{"formula": "LaV(PO4)2", "sg": "#5", "xc": "ML-r²SCAN+U", "ΔE_f [eV/atom]": -2.98}
{"formula": "cubic BaSe(100)/cubic GeTe(100), lattice match 3", "xc": "ML-r²SCAN+rVV10 with HSE06 band edges", "VBM of the film relative to the substrate [eV]": -1.69}
{"formula": "(01-12)-oriented TiWC2 surface", "sg": "#166", "xc": "ML-DFT-r2SCAN", "adsorption energy E_ads of H at the r2SCAN level [eV]": -0.33}
{"formula": "MgBeSi2As4", "sg": "#119", "xc": "ML-r²SCAN+D4", "compression modulus [GPa]": 74}
{"formula": "Mo3P/Si(001), with P segregated at the interface", "xc": "ML-r²SCAN with HSE06 band edges", "remark": "this method failed a lab check", "n-type Schottky barrier [eV]": 0.48}
{"formula": "Hf2MoIr", "sg": "#225", "xc": "ML-DFT-r2SCAN", "estimated bandgap energy [eV]": 0.00}
{"formula": "chalcopyrite ZnSnSb2(110) covered by orthorhombic Nb3B4(001)", "xc": "ML-r²SCAN+rVV10 with HSE06 band edges", "remark": "this method failed a lab check", "n-type Schottky barrier [eV]": 0.35}
{"formula": "Co(Se) alloy at 750 K", "xc": "ML-DFT-r2SCAN", "grain boundary segregation free energy [eV]": -0.77}
{"formula": "Ga2S3", "sg": "P61", "case": "Cl on S's site", "xc": "ML-r²SCAN with HSE06 band edges", "remark": "further charges may be stable", "(+/0) donor level above the valence band [eV]": 2.22}
{"formula": "Sb4PoTe2", "sg": "R-3m", "xc": "ML-DFT-r2SCAN", "shear elastic modulus [GPa]": 17.7}
{"formula": "TlNdGe2S7", "sg": "#2", "xc": "ML-r²SCAN+rVV10", "effective mass of electrons [mₑ]": 1.27}
{"formula": "CoInGe", "sg": "#62", "xc": "ML-DFT-r2SCAN", "ΔE_f [eV/atom]": 0.05}
{"formula": "LiO2", "sg": "#59", "xc": "ML-r²SCAN+rVV10", "ΔE_f [eV/atom]": -1.00}
{"formula": "AgCd3InS5", "sg": "#1", "case": "Ag_Cd defect", "xc": "ML-DFT-HSE06", "remark": "further charges may be stable", "(0/-) acceptor level above the valence band [eV]": 0.36}
{"formula": "amorphous Si0.51Ge0.49O2", "xc": "ML-r²SCAN+rVV10", "remark": "a learned potential made the glass", "volumetric mass density [g/cm³]": 2.91}
{"formula": "amorphous Ta73W23C4", "xc": "ML-DFT-r2SCAN", "remark": "a learned potential made the glass; the modulus is about 15% above a fully relaxed glass's", "elastic modulus [GPa]": 165}
{"formula": "C12H15NO", "sg": "#8", "xc": "ML-DFT-HSE06", "remark": "without LO-TO splitting", "highest-frequency Γ mode without LO–TO splitting [cm^-1]": 3175}
{"formula": "SrSnGeO5", "sg": "#2", "case": "temperature: 300", "xc": "ML-DFT-r2SCAN", "κ_L (avg., isotopically pure, 300 K, r2SCAN-BTE) [W/m-K]": 3.8}
{"formula": "(100)-oriented Ni11(CN2)10(OH)F surface", "sg": "#44", "xc": "ML-r²SCAN+rVV10", "surface energy per unit area [J/m^2]": 0.64}
{"formula": "Y0.5Bi0.5GaO3/BiAl0.25Sc0.75O3 heterojunction on a (001) SrTiO3 substrate", "xc": "an ML model of a dielectric-dependent hybrid with spin–orbit coupling", "remark": "this method failed a lab check", "CBM of the second layer relative to the first layer [eV]": -0.83}
{"formula": "NaNO", "sg": "#14", "case": "Cl_O defect", "xc": "ML-DFT-HSE06", "remark": "further charges may be stable", "(0/-) acceptor level above the valence band [eV]": 2.97}
{"formula": "monolayer α-In2Se3 (tetrahedral In down) on NbS2", "xc": "ML-r²SCAN+rVV10 with HSE06 band edges", "remark": "this method failed a lab check", "n-type Schottky barrier [eV]": 1.38}
{"formula": "Hf2ZrO6", "sg": "#162", "xc": "ML-DFT-HSE06", "estimated bandgap energy [eV]": 5.50}
{"formula": "AgZnAlTe3", "sg": "#8", "case": "Al_Zn defect", "xc": "ML-DFT-HSE06", "remark": "further charges may be stable", "(+/0) donor level above the valence band [eV]": 1.49}